Estimates for ideal, clean interfaces

According to ML-predicted r²SCAN+rVV10, GaP(110)/Tb2O2Te(101) has a work of separation W_sep of 0.72 J/m².
At the ML-predicted r²SCAN+rVV10 level, SrIn2O4(100)/InGaSb2(100) [zincblende (110)] shows a work of separation W_sep of 1.05 J/m².
According to ML-predicted r²SCAN+rVV10, Fm-3m LaP(100) on C2/m Ga2O3(100) has a work of separation W_sep of 0.64 J/m².
At the ML-predicted r²SCAN+rVV10 level, ThSe(100)/tetragonal BaTiO3(110) (remark: this method failed a lab check: work of separation) shows a work of separation W_sep of 1.6 J/m².
At the ML-predicted r²SCAN+rVV10 level, P4/mmm NbIr(110) on Fm-3m Li2Te(111) (remark: this method failed a lab check: work of separation) shows a work of separation W_sep of 1.21 J/m².
At the ML-predicted r²SCAN+rVV10 level, Fddd TiGe2(111) on Pnnm Bi2O2S(110) (remark: this method failed a lab check: work of separation) shows a work of separation W_sep of 0.62 J/m².
At the ML-predicted r²SCAN+rVV10 level, Pd(100)/MgTe2(100) (remark: this method failed a lab check: work of separation) shows a work of separation W_sep of 2.08 J/m².
According to ML-predicted r²SCAN+rVV10, P-6m2 MoC(10-10) on I4/mmm KrF2(101) (remark: this method failed a lab check: work of separation) has a work of separation W_sep of 2.26 J/m².